Within ML-r2SCAN+rVV10, F2Pd (space group P21/c) is found to have a hole mass of 2.72 m_e.

Ca3In2O12Si3 garnet was studied in ML-r2SCAN, where its hole mass equals 7.4 m_e.

HfK2MgTe4 (space group P2/m) was studied in ML-r2SCAN+rVV10, where its hole mass equals 0.53 m_e.

Within ML-r2SCAN+rVV10, C16H20Ru10O4S2Zn (space group P-1) is found to have a hole mass of 10.9 m_e.

Within ML-r2SCAN, PbSnO4 (space group I-4m2) is found to have a hole mass of 3.3 m_e.

Cl2CrF2In2 (space group C2/m) was studied in ML-r2SCAN+U, where its hole mass equals 3.4 m_e.

Within ML-r2SCAN+rVV10, C8H8Br4 (space group P21/c) is found to have a hole mass of 3.6 m_e.

ordered Na0.5Li0.5LaSi2O6 (space group P1) was studied in ML-r2SCAN, where its hole mass equals 9.6 m_e.

HKN4O2Si8 (space group P21/c) was studied in ML-r2SCAN+rVV10, where its hole mass equals 0.95 m_e.

Within ML-r2SCAN+rVV10, ordered CdSb0.25P0.75 (space group P21) is found to have a hole mass of 0.49 m_e.

Na3O3PSe (space group P21/m) was studied in ML-r2SCAN, where its hole mass equals 6.3 m_e.

Within ML-r2SCAN, CdK5O20V3W3 (space group Pnma) is found to have a hole mass of 15.2 m_e.